# Output of a DFT surrogate for real and hypothetical materials (not first-principles results)

Compound, Symmetry, Theory, 44 component of the elastic stiffness tensor in Voigt notation [GPa]
Th7ScIn8Te3S21, P4mm, ML-r2SCAN+rVV10, 19.3